ML estimates for possibly hypothetical materials (not calculations):

## Zn15Hf48SbN16 (Fmm2, No. 42)
ML-r2SCAN results
electronic DOS g(EF): 0.439 per eV per atom

## K3RbCd2Si2S8 (P-4m2, No. 115), (112) face, from the bulk band edges
ML-HSE06 results
electron affinity χ: 1.95 eV